Estimated by a model fitted to DFT

At the ML-predicted HSE level, a K-on-C substitution adjacent to the Na interstitial in 4H-SiC (#186) shows an Eb ((K_C–Na_i)^{×} from K_C′ + Na_i^{•}, positive if bound) of 1.32 eV.